Surrogate-model predictions

Q: What does ML-HSE06 give for the $\mathrm{Mn_{Ga}}$-$\mathrm{P_{N}}$ complex in gallium mononitride (GaN) (remark: shallow levels aren't counted)?
A: The ε(+2/+1) − E$_v$ is 0.47 eV.

Q: What does surrogate HSE06 give for the $\mathrm{Zn_{Hf}}$-$\mathrm{Cu_{i}}$ complex in tetragonal hafnium(IV) silicate (HfSiO$_4$) [I4$_1$/amd] (remark: shallow levels aren't counted)?
A: The ε(0/-1) − E$_v$ is 3.42 eV.

Q: What does estimated HSE06 give for the $\mathrm{P_{Si}}$-$\mathrm{Se_{N}}$ complex in beta-trisilicon tetranitride (remark: shallow levels aren't counted)?
A: The ε(0/-2) − E$_v$ is 4.44 eV.

Q: What does ML-estimated HSE06 give for the $\mathrm{La_{Ga}}$-$\mathrm{P_{O}}$ complex in monoclinic gallium sesquioxide (remark: shallow levels aren't counted)?
A: The ε(0/-1) − E$_v$ is 2.82 eV.

Task: estimate the ML-estimated HSE06 result for the $\mathrm{Lu_{Al}}$-$\mathrm{Ni_{i}}$ complex in α-aluminum(III) oxide (remark: shallow levels aren't counted).
Answer: ε(+1/0) − E$_v$ 4.33 eV

Task: estimate the ML-HSE06 result for Ga on C's site next to Na on C's site in 4H-SiC [P63mc] (remark: shallow levels aren't counted).
Answer: ε(+3/+2) − E$_v$ 0.26 eV

Task: estimate the surrogate HSE06 result for Hf-site Sr neighboring an interstitial vanadium atom in monoclinic hafnium(IV) oxide (remark: shallow levels aren't counted).
Answer: ε(+1/0) − E$_v$ 2.98 eV

Q: What does surrogate HSE06 give for the $\mathrm{S_{O}}$-$\mathrm{Cl_{i}}$ complex in monoclinic zirconium(IV) oxide (remark: shallow levels aren't counted)?
A: The ε(+5/+3) − E$_v$ is 1.21 eV.